NaBa(NO2)3 (R3)
functional: ML-r2SCAN meta-GGA
remark: without LO-TO splitting
highest optical phonon frequency at Γ: 1371 cm⁻¹

Ac2IrBr (R-3m)
functional: ML-r2SCAN+D3
estimated bandgap energy: 0.0 eV

V(110)/KBr(110) interface
functional: ML-r2SCAN+rVV10 with HSE06 band edges
Φ_Bn: 1.1 eV

Ta3Nb2Ir (Cmmm)
functional: ML-r2SCAN meta-GGA
formation energy per atom: -0.3 eV/atom

Ca2Sn (Pnma), H interstitial (H_i)
functional: ML-HSE06 hybrid DFT
remark: further charges may be stable
(−1/0) thermodynamic transition level above the valence band edge: 0.0 eV

phosphorus in platinum at 700 K
functional: ML-r2SCAN meta-GGA
free energy change per solute atom on segregation from the bulk to grain boundaries: -1.4 eV

Pd3SnO8 (P21/c)
functional: ML-r2SCAN meta-GGA
lattice contribution to the thermal conductivity at room temperature (directional average, single isotope per element, r2SCAN + BTE): 32 W/(m K)

SrV7Si7Ni10 (Pnma)
functional: ML-r2SCAN meta-GGA
orientation-averaged linear expansion coefficient α(300 K): 9 ×10⁻⁶ K⁻¹

HfZn2/AlGaN2(000-1) Schottky contact
functional: ML-r2SCAN meta-GGA
interfacial energy: -0.5 J/m^2

SrZnGa2Al (Cm)
functional: ML-r2SCAN meta-GGA
estimated bandgap energy: 0.0 eV

BaSr2MgO(001) (P4/mmm)
functional: ML-r2SCAN meta-GGA
ΔE_H* (r2SCAN): -0.7 eV

Sn6Te9Pb3Xe (Cmce)
functional: ML-r2SCAN+rVV10
estimated bandgap energy: 0.3 eV

LaO2 (I41/a)
functional: ML-r2SCAN meta-GGA
m_e*: 1.8 m_e

BaAl9Zn3 (C2/m)
functional: ML-r2SCAN meta-GGA
estimated bandgap energy: 0.0 eV

MgZn2S3 (Imm2), substitutional Li impurity at the Mg site (Li_Mg)
functional: ML-r2SCAN with HSE06 band edges
remark: further charges may be stable
(−1/0) thermodynamic transition level above the valence band edge: 0.6 eV

Pr2SiO5 (P21/c)
functional: ML-r2SCAN meta-GGA
modulus of elasticity in shear: 54 GPa

β-Al0.75Ga1.25O3/β-Al1.5Ga0.5O3 on β-Al1.25Ga0.75O3(−201)
functional: an ML model of a dielectric-dependent hybrid + spin-orbit coupling
remark: this method failed a lab check
valence band offset (β-Al0.75Ga1.25O3 relative to β-Al1.5Ga0.5O3): 0.3 eV

Y3GeBi2Te4Se14(221) (Cmme)
functional: ML-r2SCAN meta-GGA
E_vac − E_F: 5.1 eV

Sr2Ca2Bi2O(001) (I4/mmm)
functional: ML-r2SCAN+rVV10
E_vac − E_VBM: 3.3 eV

K6BaNb2Ga2As6O25 (Pnma)
functional: ML-r2SCAN meta-GGA
bulk modulus B_0: 55 GPa

LiMo6Se4S4 (P1)
functional: ML-r2SCAN meta-GGA
formation energy per atom: -0.8 eV/atom

Ca3Fe2O5Br2 bilayer
functional: ML-r2SCAN+rVV10
remark: this method failed a lab check
ideal work of separation: 0.30 J/m^2

Cu6Zn3Ru (P21/m)
functional: ML-r2SCAN meta-GGA
estimated bandgap energy: 0.0 eV

a-B2O3-SiO2-ZrO2 (molar ratio 28.2:37.2:34.6)
functional: ML-r2SCAN meta-GGA
remark: a learned potential made the glass
static dielectric constant: 7.1

HfMn on amorphous HfO2 with 2 O/nm² between them
functional: ML-r2SCAN meta-GGA
remark: a learned potential made the glass; this method failed a lab check
eWF: 3.6 eV

a-HfO2-TeO2-TiO2 (molar ratio 50:42:8)
functional: ML-r2SCAN+rVV10
remark: a learned potential made the glass
formation energy E_f: -2.6 eV/atom

CeNiSi (Pnma)
functional: ML-r2SCAN meta-GGA
estimated bandgap energy: 0.0 eV

C22Rb4F10N4O2 (P-1)
functional: ML-r2SCAN+rVV10
hole mass: 6 m_e

Ba(110)/C-ended Ti3AlC(111) interface
functional: ML-r2SCAN+rVV10
remark: this method failed a lab check
work of separation W_sep: 2.1 J/m^2

CaGeCu2 (Pnma)
functional: ML-r2SCAN meta-GGA
plasma energy ħω_p: 3.0 eV

Sb4GeS7 (P-3m1)
functional: ML-r2SCAN+rVV10
bulk modulus B_0: 40 GPa

a-Ge30S28Sb23Se19
functional: ML-r2SCAN+rVV10
remark: a learned potential made the glass
ρ: 4.5 g/cm^3